These calculated values have been blurred a little, so none is exact

Interstitial F atoms, q = -1 in HfZrO4 (ordered ferroelectric) was studied in approximate HSE06, where its migration barrier (along [0 0 1]) equals 0.85 eV.